Estimates, from a fitted model

Columns: ML-estimated band gap [electron-volts]; ML-estimated Debye characteristic temperature [kelvin]
Sn₂TeO | 0.45 181
InS0.04Se0.96 | 1.31 173
K₃La₀.₉₈Ce₀.₀₂P₂O₈ | 7.58 399
NiCl₁.₈Br₀.₂ | 3.22 222
ZnAg₂GeS₄ | 2.54 254
Y3CuGeS7 | 2.50 324
Al1.85Fe0.15CoO4 | 3.38 723
Y₄Fe(BiTe₅)₂ | 0.24 185
Re₄Se₉Br₈ | 1.21 145
CsYPbS₄ | 1.99 178
Na₂HoTlSe₂S₂ | 2.05 204
KBrCl₄ (P2₁/c, #14) | 2.59 145
SrO₀.₉₈Te₀.₀₂ | 5.30 417
Bi₁.₁₄Sb₀.₈₆Te₃ | 0.15 163
BiSbSe₀.₂Te₁.₈S | 0.33 176
La₀.₄₈Cu₁.₄₄N₀.₁₈O₀.₉ | 1.67 303